# A fitted model's guesses for materials that may not exist (not simulated directly)

crystal & method & specific interface energy γ$_{i}$ [J m⁻²] \\
\hline
Ti3SiC2 on Ge(111) & ML-r2SCAN & -0.71 \\
Sn on a GaP(001) substrate & ML-r2SCAN & 0.57 \\
TiGa$_{3}$ on an InGaAs$_{2}$(110) substrate & ML-r2SCAN & 0.99 \\
IrGa on InAs(001) & ML-r2SCAN & 0.75 \\
V$_{3}$Sb on a Si(001) substrate & ML-r2SCAN & 0.98 \\
NiGa on a Ge(110) substrate & ML-r2SCAN & 0.81 \\
ScGa$_{3}$ on a CdS(0001) substrate & ML-r2SCAN & -0.80 \\
V$_{3}$Sn on a GaP(001) substrate & ML-r2SCAN & 0.26 \\
Ca on a GaP(110) substrate & ML-r2SCAN & -2.54 \\
Au$_{3}$Cu on a GaAs(110) substrate & ML-r2SCAN & 0.72 \\
WN on an InP(001) substrate & ML-r2SCAN & -1.06 \\
LaIr$_{5}$ on a CdZnTe$_{2}$(001) substrate & ML-r2SCAN & -0.45 \\
Sc$_{3}$CoC$_{4}$ on a CdZnTe$_{2}$(110) substrate & ML-r2SCAN & 0.03 \\
BaSi$_{6}$ on a Si(001) substrate, with interfacial F & ML-r2SCAN & -0.96 \\
ScCu on a CdS(000$\bar{1}$) substrate & ML-r2SCAN & -2.05 \\
Ni2In on 3C-SiC(001) & ML-r2SCAN & 0.94 \\
Hf$_{2}$Si on a diamond(111) substrate & ML-r2SCAN & 3.12 \\
Ta$_{3}$B$_{4}$ on a ZnO(0001) substrate & ML-r2SCAN & -0.79 \\
Re$_{2}$P on a CdS(0001) substrate & ML-r2SCAN & 1.37 \\
Pt$_{7}$Cu on a BAs(110) substrate & ML-r2SCAN & 0.30 \\
Zr$_{3}$Cu$_{4}$Si$_{2}$ on a Ga$_{2}$AsP(110) substrate & ML-r2SCAN & 0.39 \\
Ni$_{2}$In on a BeTe(001) substrate & ML-r2SCAN & 0.37 \\
MnCoSi on Ga2AsP(001) & ML-r2SCAN & 2.44 \\
Nb3Ir on BAs(001) & ML-r2SCAN & 1.19 \\